Estimated by a model fitted to DFT

* Pnma LaInO3(100) on Fm-3m GeTe(110): surrogate r2SCAN+rVV10 ideal work of separation (W_sep) 1 J/m²
* cubic TaN(100) on top of BaAg2(121): surrogate r2SCAN+rVV10 ideal work of separation (W_sep) 1.1 J/m²